Estimates for ideal, clean interfaces

{"formula": "Pbam Ru5Si3(110) on P213 ZrOS(110)", "xc": "ML-predicted r²SCAN+rVV10", "remark": "this method failed a lab check: work of separation", "work per unit area to separate the interface into two free surfaces [J m-2]": 2.01}
{"formula": "Pm-3n Nb3Sn(100) on R-3 CaSnO3(10-14)", "xc": "ML-predicted r²SCAN+rVV10", "remark": "this method failed a lab check: work of separation", "work per unit area to separate the interface into two free surfaces [J m-2]": 2.25}
{"formula": "P6_3/mmc vanadium phosphide (10-10)/I4_1/amd yttrium disilicide (001) interface", "xc": "ML-predicted r²SCAN+rVV10", "work per unit area to separate the interface into two free surfaces [J m-2]": 2.02}
{"formula": "Fm-3m PtSn2(110)/R-3m CaGa2As2(10-14) interface", "xc": "ML-predicted r²SCAN+rVV10", "remark": "this method failed a lab check: work of separation", "work per unit area to separate the interface into two free surfaces [J m-2]": 0.87}
{"formula": "Pm-3n tungsten(100)/Immm K2PtS2(001) interface", "xc": "ML-predicted r²SCAN+rVV10", "remark": "this method failed a lab check: work of separation", "work per unit area to separate the interface into two free surfaces [J m-2]": 0.79}
{"formula": "Fm-3m triiron aluminide (110)/I-42d zinc tin arsenide (110) interface", "xc": "ML-predicted r²SCAN+rVV10", "remark": "this method failed a lab check: work of separation", "work per unit area to separate the interface into two free surfaces [J m-2]": 2.12}
{"formula": "P6_3/mmc ruthenium(0001)/R32 trinickel diselenide (01-12) interface", "xc": "ML-predicted r²SCAN+rVV10", "work per unit area to separate the interface into two free surfaces [J m-2]": 2.66}
{"formula": "Pm-3m ThRh3(111)/Pm-3m ZrIr3(111) interface", "xc": "ML-predicted r²SCAN+rVV10", "work per unit area to separate the interface into two free surfaces [J m-2]": 4.79}
{"formula": "P6/mmm NbAu2(11-20)/Pna2_1 cadmium diphosphide (100) interface", "xc": "ML-predicted r²SCAN+rVV10", "remark": "this method failed a lab check: work of separation", "work per unit area to separate the interface into two free surfaces [J m-2]": 1.55}
{"formula": "Fm-3m Pt(100) on Cmcm LaRh(001)", "xc": "ML-predicted r²SCAN+rVV10", "work per unit area to separate the interface into two free surfaces [J m-2]": 4.05}
{"formula": "Fm-3m silver(111)/R-3c aluminum fluoride (0001) interface", "xc": "ML-predicted r²SCAN+rVV10", "remark": "this method failed a lab check: work of separation", "work per unit area to separate the interface into two free surfaces [J m-2]": 0.23}
{"formula": "P6_3/mmc ZrNi3(10-11)/C2/c bismuth vanadate (11-1) interface", "xc": "ML-predicted r²SCAN+rVV10", "remark": "this method failed a lab check: work of separation", "work per unit area to separate the interface into two free surfaces [J m-2]": 3.26}
{"formula": "P4_2/mnm zinc fluoride (110)/P4_2/mnm cobalt(II) fluoride (100) interface", "xc": "ML-predicted r²SCAN+rVV10", "work per unit area to separate the interface into two free surfaces [J m-2]": 0.76}
{"formula": "Im-3m potassium(100)/Fm-3m sodium bromide (100) interface", "xc": "ML-predicted r²SCAN+rVV10", "remark": "this method failed a lab check: work of separation", "work per unit area to separate the interface into two free surfaces [J m-2]": 0.19}
{"formula": "P6_3/mmc cobalt(10-11)/Pmmn ruthenium diboride (110) interface", "xc": "ML-predicted r²SCAN+rVV10", "work per unit area to separate the interface into two free surfaces [J m-2]": 4.29}
{"formula": "I4/mmm Rb2CaH4(001)/R-3m bismuth telluride (0001) interface", "xc": "ML-predicted r²SCAN+rVV10", "work per unit area to separate the interface into two free surfaces [J m-2]": 0.17}
{"formula": "P6_3/mmc MgMoN2(10-12)/P-4m2 AlInP2(100) [zincblende (110)] interface", "xc": "ML-predicted r²SCAN+rVV10", "work per unit area to separate the interface into two free surfaces [J m-2]": 1.68}
{"formula": "iridium(111)/Mn5Si3-type pentatitanium trisilicide (10−10)", "xc": "ML-predicted r²SCAN+rVV10", "remark": "this method has passed no lab check, and failed one on pairs that react", "reversible work per unit area to separate the interface into two free surfaces [J m-2]": 5.53}
{"formula": "P4/mmm iron platinum (100)/I4/mmm tungsten disilicide (110) interface", "xc": "ML-predicted r²SCAN+rVV10", "work per unit area to separate the interface into two free surfaces [J m-2]": 4.34}
{"formula": "I-42d silica(110)/C2/c LiTa3O8(110) interface", "xc": "ML-predicted r²SCAN+rVV10", "work per unit area to separate the interface into two free surfaces [J m-2]": 1.36}
{"formula": "P4/mmm CoPt(001)/Fd-3m LuRh2(111) interface", "xc": "ML-predicted r²SCAN+rVV10", "work per unit area to separate the interface into two free surfaces [J m-2]": 4.1}
{"formula": "Pm-3m TiRu(100)/Pm-3m MgPd(110) interface", "xc": "ML-predicted r²SCAN+rVV10", "work per unit area to separate the interface into two free surfaces [J m-2]": 3.13}
{"formula": "P4_2/mnm ruthenium dioxide (110)/P6/mmm NbAu2(10-10) interface", "xc": "ML-predicted r²SCAN+rVV10", "work per unit area to separate the interface into two free surfaces [J m-2]": 4.25}
{"formula": "Im-3m chromium(110)/P6_3/mmc technetium(0001) interface", "xc": "ML-predicted r²SCAN+rVV10", "work per unit area to separate the interface into two free surfaces [J m-2]": 5.23}
{"formula": "Pm-3m ScRh3(111) on Pnma SnSe(100)", "xc": "ML-predicted r²SCAN+rVV10", "remark": "this method failed a lab check: work of separation", "work per unit area to separate the interface into two free surfaces [J m-2]": 1.88}
{"formula": "Cmcm La3TaO7(001) on Fd-3m MgSc2S4(110)", "xc": "ML-predicted r²SCAN+rVV10", "work per unit area to separate the interface into two free surfaces [J m-2]": 1.09}
{"formula": "Pm-3m TiIr3(100)/Pnnm indium monosulfide (100) interface", "xc": "ML-predicted r²SCAN+rVV10", "remark": "this method failed a lab check: work of separation", "work per unit area to separate the interface into two free surfaces [J m-2]": 2.93}
{"formula": "P6/mmm LaGa2(0001)/Pm-3m HfRu(100) interface", "xc": "ML-predicted r²SCAN+rVV10", "work per unit area to separate the interface into two free surfaces [J m-2]": 3.86}
{"formula": "P4/mmm NbIr(110)/Pnma nickel monosilicide (001) interface", "xc": "ML-predicted r²SCAN+rVV10", "work per unit area to separate the interface into two free surfaces [J m-2]": 4.35}
{"formula": "P4_2/mnm molybdenum dioxide (100)/Cmcm yttrium monosilicide (111) interface", "xc": "ML-predicted r²SCAN+rVV10", "work per unit area to separate the interface into two free surfaces [J m-2]": 2.14}
{"formula": "P6222 NbSi2(0001) on P63/mmc CuS(0001)", "xc": "ML-predicted r²SCAN+rVV10", "work per unit area to separate the interface into two free surfaces [J m-2]": 2.05}
{"formula": "P4/mbm yttrium tetraboride (100)/R-3m bismuth selenide (0001) interface", "xc": "ML-predicted r²SCAN+rVV10", "remark": "this method failed a lab check: work of separation", "work per unit area to separate the interface into two free surfaces [J m-2]": 1.78}